Estimates, from a fitted model

For each compound: ML-estimated indentation hardness [GPa]; ML-estimated mean atomic volume [Å³ per atom]; ML-estimated Debye temperature [K]
TlP3: 2.19 22.5 190
La5As3 (P6_3/mcm, #193): 3.33 29.0 220
YbCo: 1.92 18.90 200
Ti1.04Cr1.96: 7.6 13.91 510
potassium thioarsenite: 0.70 29.1 210
Ti0.5V0.5C (Fm-3m, #225): 33.5 9.72 920
Ca0.694La0.306Fe0.75Pd0.25As2: 4.89 19.86 280
GaSn2: 1.63 24.5 200
Sc0.98Tm0.02LaO3: 8.2 13.29 520
As0.8P0.2Se: 0.72 26.9 170
Ti3Sn4Ge3C2: 3.69 18.05 320
Os0.96Fe0.04: 6.0 13.98 460
YCrN4: 14.5 10.44 630
Sn2Ni (Fd-3m, #227): 3.85 19.51 240
Ti3N2: 11.7 11.32 660
Te2Mn0.14Pt0.86 (P-3m1, #164): 1.55 24.9 200